MnC₂O₄ (P2₁/c, No. 14), (10-4) surface, from the bulk band edges by ML-r2SCAN => ionization potential (IP) 6.54 eV
V₂Cr₃TlS₈ (Cm, No. 8), (100) surface, from the bulk band edges by ML-HSE06 => ionization potential (IP) 5.46 eV
MnCs₂Cl₅ (P4/mmm, No. 123), (102) surface, from the bulk band edges by ML-r2SCAN+U => ionization potential (IP) 6.38 eV
NiMg₂Hf₆Ca₃O₁₈ (P-1, No. 2), (010) surface, from the bulk band edges by ML-HSE06 => ionization potential (IP) 6.89 eV